Rough figures, taken from calculations and perturbed at random

Calculations on the Ti_Hf-N_i associate in m-hafnium(IV) oxide with approximate DFT-HSE06 (remark: Ti_Hf–N_i can rearrange into a lower defect; N_i can rearrange into a lower defect) yield a pair binding energy (neutral pair from neutral constituents, positive if bound) of 0.52 eV.